Estimates, from a fitted model

Exercise 4. Use the fact that the ML-estimated Debye temperature of NiNa2S2 is 320 kelvin.